Compound	Symmetry	Theory	E_coh with spin-orbit coupling [eV per atom]
Ca2CrTeRhO9	P-4	ML-r²SCAN	4.89